# A fitted model's guesses for known or invented materials

Crystal, Space group, Method, Refractive index at 589 nm (across c)
hexagonal HoS₂, P6̄m2, ML-r2SCAN+rVV10 shifted to the HSE06 gap, 2.84
Tb3AgGeS7, P63, ML-r2SCAN shifted to the HSE06 gap, 2.79
tetragonal FrK₂CoO₂, I4/mmm, ML-r2SCAN shifted to the HSE06 gap, 2.07
rhombohedral Co₂Ti₃Mo(AsO₄)₆, R3, ML-r2SCAN+U shifted to the HSE06 gap, 2.02
trigonal MgSTeO₆, P312, ML-r2SCAN+U shifted to the HSE06 gap, 2.07
tetragonal Sr₂ScO₃I, P4/nmm, ML-r2SCAN shifted to the HSE06 gap+SOC, 2.01
Ba2Sr2Ca2Tl4Ge4O19, R-3m, ML-r2SCAN+rVV10 shifted to the HSE06 gap, 2.09
trigonal SrY₂GeN₄, P3₁12, ML-r2SCAN shifted to the HSE06 gap, 2.53
trigonal BiSeAt, P3m1, ML-r2SCAN+rVV10 shifted to the HSE06 gap, 4.58
trigonal Zn₃MnO₄, P3m1, ML-r2SCAN+U shifted to the HSE06 gap, 2.14
tetragonal SrMnTe₄O₁₀, P4₂/nbc, ML-r2SCAN+U shifted to the HSE06 gap, 2.02
rhombohedral Ba₂TeO, R3̄m, ML-r2SCAN+rVV10 shifted to the HSE06 gap, 2.38
tetragonal CsKHgO₂, I4mm, ML-r2SCAN shifted to the HSE06 gap, 1.76
trigonal RbLiSnF₆, P3̄1c, ML-r2SCAN shifted to the HSE06 gap, 1.38
rhombohedral Si₃Cr₂S₃, R3̄, ML-r2SCAN shifted to the HSE06 gap, 4.43
Rb4ZrS4, P42/nmc, ML-r2SCAN+rVV10 shifted to the HSE06 gap, 1.96
trigonal LiBaGaF₆, P3̄1c, ML-r2SCAN shifted to the HSE06 gap, 1.43
Na4OI2, I4/mmm, ML-r2SCAN shifted to the HSE06 gap, 1.84
tetragonal NaZn₂AmF₈, I422, ML-r2SCAN shifted to the HSE06 gap, 1.49
tetragonal SrTm₂S₄, I4̄2d, ML-r2SCAN+rVV10 shifted to the HSE06 gap, 2.63
tetragonal Rb₂USCl₅, I4mm, ML-r2SCAN+U shifted to the HSE06 gap, 1.84
YAlTeO6, P-31c, ML-r2SCAN shifted to the HSE06 gap, 1.85
Be3As2P4, P43212, ML-r2SCAN shifted to the HSE06 gap, 3.56
rhombohedral FrBi(CrO₄)₂, R3̄, ML-r2SCAN shifted to the HSE06 gap+SOC, 2.22